These calculated values have been blurred a little, so none is exact

At the approximate HSE06 level, a single Ca atom replacing Hf with N occupying one O site as its nearest neighbour in monoclinic HfO2 [P21/c] (remark: the host may rearrange around Ca_Hf(0); the host may rearrange around N_O(+3)) shows a binding energy (attraction positive) for Ca_Hf(0) + N_O(+3) → Ca_Hf–N_O(+3) of 2.73 eV. According to approximate HSE06, F on O's site next to a vacancy of Mg in rock-salt MgO has a binding energy of the -1 complex of 1.15 eV. At the approximate HSE06 level, selenium in place of one silicon atom next to interstitial chlorine in diamond cubic Si [Fd-3m] shows a pair binding energy at total charge 0 of 2.18 eV. According to approximate HSE06, a complex of Mg substituting for Al and N substituting for O in α-Al2O3 has a binding energy of the complex formed via Mg_Al(-1) + N_O(+2) → Mg_Al–N_O(+1) of 1.32 eV. According to approximate HSE06, a single Al atom replacing Hf and substitutional Al on the Hf site on neighbouring sites in HfZrO4 [Pc] (an ordered alloy) has a binding energy of the -2 complex of -0.19 eV. At the approximate HSE06 level, zirconium at an aluminum site paired with a vacancy on the aluminum site in wurtzite AlN [P63mc] (remark: v_Al can rearrange into a lower defect) shows a E_B (neutral) of 3.94 eV. At the approximate HSE06 level, As on the N site next to a Fe_Ga substitution in wurtzite GaN shows a binding energy (positive if they attract) (As_N(0) + Fe_Ga(-1) → As_N–Fe_Ga(-1)) of 0.09 eV. At the approximate HSE06 level, the nearest-neighbour pair of the O vacancy and a single O vacancy in bixbyite Y2O3 shows a binding energy of the 0 complex of -0.07 eV.